formula & theory & Ec − EF at the interface [eV] \\
\hline
lanthanum aluminate (101̄4) covered by titanium nitride (001) & ML-r2SCAN+rVV10 with HSE06 band edges & 0.8 \\
disilicon dinitride oxide (010) covered by cobalt aluminide (110) & ML-r2SCAN+rVV10 with HSE06 band edges & 4.1 \\
lithium gallate (100) covered by indium (101) & ML-r2SCAN+rVV10 with HSE06 band edges & 1.5 \\
Rh(001) on Ta2O5(100) (B-type pentoxide structure) & ML-r2SCAN+rVV10 with HSE06 band edges & 1.4 \\
La-terminated lanthanum oxyorthosilicate (010) covered by nickel monoaluminide (110) & ML-r2SCAN+rVV10 with HSE06 band edges & 2.2 \\
barium sulfate (001) covered by palladium (111) & ML-r2SCAN+rVV10 with HSE06 band edges & 4.7 \\
calcium titanate (100) covered by copper (111) & ML-r2SCAN+rVV10 with HSE06 band edges & 0.2 \\
Na(110) on AlF3(10−10) (rhombohedral trifluoride structure) & ML-r2SCAN+rVV10 with HSE06 band edges & 1.8 \\
Ce(111) on Ti-ended CaTiO3(010) (orthorhombic perovskite structure) & ML-r2SCAN+rVV10 with HSE06 band edges & 0.1 \\
magnesium carbonate (101̄4) covered by lead (111) & ML-r2SCAN+rVV10 with HSE06 band edges & 2.4 \\
lithium chloride (001) covered by bismuth (0001) & ML-r2SCAN+rVV10 with HSE06 band edges & 4.0 \\
barium tungstate (101) covered by copper (111) & ML-r2SCAN+rVV10 with HSE06 band edges & 3.0 \\
Hf-terminated strontium hafnate (010) covered by lead (001) & ML-r2SCAN+rVV10 with HSE06 band edges & 2.5 \\
zinc blende-type boron nitride (110) covered by cobalt (0001) & ML-r2SCAN+rVV10 with HSE06 band edges & 3.0 \\
strontium fluoride (111) covered by osmium (0001) & ML-r2SCAN+rVV10 with HSE06 band edges & 3.8 \\
Al₂SiO₅ (001) covered by cerium (111) & ML-r2SCAN+rVV10 with HSE06 band edges & 2.5 \\